Values estimated by a neural network for materials that may not exist:

Crystal & Space group & System & Method & Remark & Result \\
\hline
film of Os(0001) on RuB2(210) (ruthenium diboride structure) & - & - & ML-r2SCAN+rVV10 & this method failed a lab check & reversible work per unit area to separate the interface into two free surfaces 4.20 J m⁻² \\
AsZrF6 & No. 163 & - & ML-DFT-r2SCAN & without LO-TO splitting & ω_max(Γ) 621 1/cm \\
strontium gadolinium ruthenium oxide Sr2GdRuO6 & No. 14 & strontium vacancy diffusion, ion charge: 2, path: the easiest & ML-r2SCAN on a learned potential's paths & - & migration energy barrier 2.30 eV \\
K2C4N12Cl4O11 & No. 35 & - & ML-r2SCAN+rVV10 & - & CBM effective mass 14.4 mₑ \\
Cu4CdZnSn2S8 & No. 111 & copper vacancy diffusion, ion charge: 1, path: the easiest & ML-r2SCAN on a learned potential's paths & - & migration energy barrier 1.10 eV \\
K-Zn-Bi compound K4Zn3Bi2 & No. 189 & - & ML-DFT-r2SCAN & - & formation enthalpy -0.30 eV per atom \\
amorphous silicon hafnium oxynitride (Si0.67Hf0.33O1.742N0.172) & - & - & ML-r2SCAN+rVV10 & a learned potential made the glass & tensile modulus 90 GPa \\
lithium manganese oxide Li10MnO6 & No. 62 & - & ML-r2SCAN+U & without LO-TO splitting & ω_max(Γ) 704 1/cm \\
amorphous Si67P18Ti9C6 oxide & - & - & ML-r2SCAN+rVV10 & a learned potential made the glass & tensile modulus 59 GPa \\
MgGeO3 & No. 63 & fluorine substitutional on oxygen, growth conditions giving the lowest defect formation energy & ML-r2SCAN with HSE06 band edges & further charges may be stable & energy of defect formation with the Fermi level at the gap centre 0.08 eV \\
a-HfO2 with a HfMg metal gate & - & - & ML-DFT-r2SCAN & a learned potential made the glass & rigid work of separation 2.36 J m⁻² \\
hafnium iridium germanide HfIrGe & No. 62 & neutral germanium vacancy, under germanium-rich conditions & ML-DFT-r2SCAN & - & E_f 2.58 eV \\
KNa2Nb4V2S9 & R-3m & - & ML-DFT-r2SCAN & - & shear modulus 51 GPa \\
zinc gallium oxide Zn2Ga2O5 & No. 139 & hydrogen interstitial, growth conditions giving the lowest defect formation energy & ML-r2SCAN with HSE06 band edges & further charges may be stable & energy of defect formation with the Fermi level at the gap centre -0.02 eV \\
lanthanum scandium germanide LaSc3Ge2 & No. 129 & (102) surface plane & ML-DFT-r2SCAN & - & work function φ 3.31 eV \\
Ba0.5Ca0.5Zr0.75Sn0.25O3–PbZrO3 heterointerface, coherently strained to (001)-oriented LaScO3 & - & - & an ML model of a dielectric-dependent hybrid with spin–orbit coupling & this method failed a lab check & valence-band edge of the first layer above that of the second layer -1.40 eV \\